Calculated results with some random noise added

monoclinic HfO2 in P21/c, Sc on Hf's site next to Ti on Hf's site | approximate hybrid DFT (HSE06) | acceptor level (0/-) below Ec: 5.25 eV
zincblende GaAs, N_As-S_As | approximate hybrid DFT (HSE06) (remark: the host may rearrange around N_As–S_As(-1)) | transition level (+/-) below Ec: 0 eV
C in Fd-3m, P on C's site next to P on C's site | approximate hybrid DFT (HSE06) (remark: P_C–P_C(0) has rearranged away from the named sites; the host may rearrange around P_C–P_C(0); P_C–P_C(-1) has rearranged away from the named sites; the host may rearrange around P_C–P_C(-1)) | acceptor level (0/-) below Ec: 1.62 eV
monoclinic ZrO2 in No. 14, Mg_Zr-Y_Zr | approximate hybrid DFT (HSE06) (remark: the host may rearrange around Mg_Zr–Y_Zr(+2); the host may rearrange around Mg_Zr–Y_Zr(+1)) | double donor level (2+/+) below Ec: 4.91 eV
wurtzite AlN in P63mc, B on Al's site next to Ge on Al's site | approximate hybrid DFT (HSE06) | transition level (+/-) below Ec: 1.18 eV
α-quartz GeO2, F_O-N_O | approximate hybrid DFT (HSE06) (remark: F_O–N_O(+1) has rearranged away from the named sites; F_O–N_O(0) has rearranged away from the named sites) | donor level (+/0) below Ec: 4.52 eV
wurtzite GaN, Li_Ga-Sc_Ga | approximate hybrid DFT (HSE06) | double acceptor level (-/2-) below Ec: 2.1 eV
hafnon (HfSiO4), Si_Hf center | approximate hybrid DFT (HSE06) (remark: the host may rearrange around Si_Hf(+2)) | double donor level (2+/+) below Ec: 6.98 eV